Surrogate-model predictions

Calculations on InF₃(011̄2) [R3̄c] on top of SrCl₂(111) [Fm3̄m] with estimated r2SCAN+rVV10 yield a work of separation (WoS) of 0.8 J/m^2.
With estimated r2SCAN+rVV10, we obtain for MgB₂(0001) [P6/mmm] on top of FeB(110) [Pnma] a work of separation (WoS) of 4.32 J/m^2.
With estimated r2SCAN+rVV10, we obtain for Y(0001) on SiO₂(101) (α-cristobalite type) (remark: this method failed a lab check: a work of adhesion's change between two substrates) an interfacial cleavage energy of 0.92 J/m^2.
With estimated r2SCAN+rVV10, we obtain for Ti₅Al₂C₃(0001) [R3̄m] on top of BiVO₄(010) [Pbcn] (remark: this method failed a lab check: work of separation) a work of separation (WoS) of 3.64 J/m^2.
With estimated r2SCAN+rVV10, we obtain for Au(111) on MnP-structured NiSi(210) (remark: this method has passed no lab check, and failed one on pairs that react) an interfacial cleavage energy of 2.55 J/m^2.
Calculations on Fd-3m LaRh2(110) on P42/n Zr3Si(110) with estimated r2SCAN+rVV10 yield a work of separation (WoS) of 4.34 J/m^2.
Calculations on BN(100) [F4̄3m] on top of HfZrO₄(001) [P1̄] [baddeleyite (001)] with estimated r2SCAN+rVV10 yield a work of separation (WoS) of 4.05 J/m^2.
With estimated r2SCAN+rVV10, we obtain for Zr₃Ge(100) [P4₂/n] on top of NbB₂(0001) [P6/mmm] a work of separation (WoS) of 5.28 J/m^2.
With estimated r2SCAN+rVV10, we obtain for Pmmn Cu3Sn(001) on P-3m1 SrZn2As2(10-11) (remark: this method failed a lab check: work of separation) a work of separation (WoS) of 0.85 J/m^2.
With estimated r2SCAN+rVV10, we obtain for CuInSe₂(110) [I4̄2d] on top of PbF₂(110) [Fm3̄m] a work of separation (WoS) of 0.63 J/m^2.
Calculations on Ti₃SiC₂(0001) [P6₃/mmc] on top of ZrTe₂(0001) [P3̄m1] with estimated r2SCAN+rVV10 yield a work of separation (WoS) of 2.15 J/m^2.
Calculations on Ti(101̄0) [P6₃/mmc] on top of BaPdS₂(010) [Cmcm] with estimated r2SCAN+rVV10 (remark: this method failed a lab check: work of separation) yield a work of separation (WoS) of 2.79 J/m^2.
Calculations on HoRh(100) [Pm3̄m] on top of AgCuS(100) [Cmcm] with estimated r2SCAN+rVV10 (remark: this method failed a lab check: work of separation) yield a work of separation (WoS) of 2.62 J/m^2.
Calculations on NiGe(001) [Pnma] on top of PdGa(100) [P2₁3] with estimated r2SCAN+rVV10 yield a work of separation (WoS) of 2.23 J/m^2.
Calculations on P63/mmc Ti(0001) on Pnma BaCO3(100) with estimated r2SCAN+rVV10 (remark: this method failed a lab check: work of separation) yield a work of separation (WoS) of 1.43 J/m^2.
With estimated r2SCAN+rVV10, we obtain for Zr₂Si(101) [I4/mcm] on top of Re(101̄1) [P6₃/mmc] a work of separation (WoS) of 5.18 J/m^2.